Estimates for ideal, clean interfaces

formula  functional  remark  work of separation [J m⁻²]
Ta5N6(0001) [P63/mcm] deposited on Si(100) [Fd-3m]  surrogate r²SCAN+rVV10  this method failed a lab check: work of separation  2.51
Y2C3(100) [I-43d] deposited on Nb2Se9(001) [P-1]  surrogate r²SCAN+rVV10  this method failed a lab check: work of separation  2.51